Estimated by a model fitted to DFT

At the ML-predicted r2SCAN+rVV10 level, I23 Bi12GeO20(110) on Fm-3m HfO2(110) shows an interface separation energy of 1.5 J m-2. According to ML-predicted r2SCAN+rVV10, a silicon ditelluride (0001)/NbPd3(112) stack has an interface separation energy of 2 J m-2. According to ML-predicted r2SCAN+rVV10, a cobalt monosilicide (100)/NaMgAs(001) stack (remark: this method failed a lab check: work of separation) has an interface separation energy of 1.2 J m-2. At the ML-predicted r2SCAN+rVV10 level, Pm-3m FeRh(100) on Fm-3m CaO(100) (remark: this method failed a lab check: work of separation) shows an interface separation energy of 1.9 J m-2. At the ML-predicted r2SCAN+rVV10 level, a CoSn(10-10)/calcium molybdate (101) stack (remark: this method failed a lab check: work of separation) shows an interface separation energy of 0.9 J m-2. According to ML-predicted r2SCAN+rVV10, a film of titanium aluminide (101) on Sr-terminated strontium hafnate (101) (remark: this method failed a lab check: a work of adhesion's change between two substrates) has a work of interfacial separation per unit area of 1.1 J m-2. At the ML-predicted r2SCAN+rVV10 level, a Ho2O2Se(01-11)/hafnium diselenide (0001) stack shows an interface separation energy of 0.3 J m-2. According to ML-predicted r2SCAN+rVV10, Fm-3m Rh(100) on Pnma PdGe(111) has an interface separation energy of 4.1 J m-2. According to ML-predicted r2SCAN+rVV10, a thulium oxyiodide (001)/zinc aluminum selenide (100) stack has an interface separation energy of 0.2 J m-2. According to ML-predicted r2SCAN+rVV10, Fm-3m TbAs(100) on C2/m CuAl(10-1) has an interface separation energy of 1.5 J m-2. At the ML-predicted r2SCAN+rVV10 level, a terbium nitride (100)/barium bromide (100) stack shows an interface separation energy of 0.4 J m-2. According to ML-predicted r2SCAN+rVV10, a LiZn(100)/Co2Al9(001) stack has an interface separation energy of 2 J m-2. According to ML-predicted r2SCAN+rVV10, P-3m1 MgI2(0001) on Fm-3m ZrO2(110) has an interface separation energy of 0.4 J m-2. At the ML-predicted r2SCAN+rVV10 level, an AlB2-type yttrium disilicide (11-20)/lead iodide (0001) [4H polytype] stack (remark: this method failed a lab check: work of separation) shows an interface separation energy of 0.3 J m-2. According to ML-predicted r2SCAN+rVV10, I4/mcm Ta2Ni(110) on I4/mcm CoSn2(101) has an interface separation energy of 3.5 J m-2. At the ML-predicted r2SCAN+rVV10 level, a ruthenium(0001)/scandium fluoride (110) stack (remark: this method failed a lab check: work of separation) shows an interface separation energy of 0.5 J m-2. At the ML-predicted r2SCAN+rVV10 level, a tungsten disilicide (001)/lanthanum oxyorthosilicate (010) stack (remark: this method failed a lab check: work of separation) shows an interface separation energy of 1.3 J m-2. According to ML-predicted r2SCAN+rVV10, a SrTl(111)/thorium monotelluride (110) stack has an interface separation energy of 1.2 J m-2. According to ML-predicted r2SCAN+rVV10, a Ti2AlC(0001)/Cu2CdGeTe4(103) stack (remark: this method failed a lab check: work of separation) has an interface separation energy of 3.2 J m-2. According to ML-predicted r2SCAN+rVV10, a xenon(111)/Sb2Te2Se(0001) stack has an interface separation energy of 0.2 J m-2. At the ML-predicted r2SCAN+rVV10 level, a zirconium disulfide (0001)/sodium selenide (111) stack shows an interface separation energy of 0.3 J m-2. At the ML-predicted r2SCAN+rVV10 level, P63/mmc Na3Sb(0001) on P-3m1 Li2CeP2(0001) shows an interface separation energy of 0.5 J m-2. According to ML-predicted r2SCAN+rVV10, I-42m Zr3GeO8(101) on Pnma Ca2GeO4(010) has an interface separation energy of 2.2 J m-2. At the ML-predicted r2SCAN+rVV10 level, an erbium(10-11)/titanium dioxide (110) [P42/mnm] stack (remark: this method failed a lab check: work of separation) shows an interface separation energy of 3.4 J m-2. According to ML-predicted r2SCAN+rVV10, a ZrRh3(110)/ScPt3(100) stack has an interface separation energy of 4.5 J m-2. At the ML-predicted r2SCAN+rVV10 level, a tantalum disilicide (10-10)/iridium oxide (110) stack shows an interface separation energy of 3.9 J m-2. At the ML-predicted r2SCAN+rVV10 level, Pm-3m TiIr3(110) on Pm-3m Pd3Sn(100) shows an interface separation energy of 4.4 J m-2. According to ML-predicted r2SCAN+rVV10, a HfPdSn(110)/magnesium hydride (110) stack has an interface separation energy of 1.6 J m-2. At the ML-predicted r2SCAN+rVV10 level, an AlO2H(100)/cubic strontium zirconate (100) stack shows an interface separation energy of 0.9 J m-2. At the ML-predicted r2SCAN+rVV10 level, a titanium hydride (112)/trigonal silicon nitride (10-10) stack (remark: this method failed a lab check: work of separation) shows an interface separation energy of 2.3 J m-2. According to ML-predicted r2SCAN+rVV10, a technetium(10-10)/Ba4As2O(110) stack (remark: this method failed a lab check: work of separation) has an interface separation energy of 1.5 J m-2. At the ML-predicted r2SCAN+rVV10 level, a SrNb4O6(001)/rhenium(0001) stack shows an interface separation energy of 1.7 J m-2.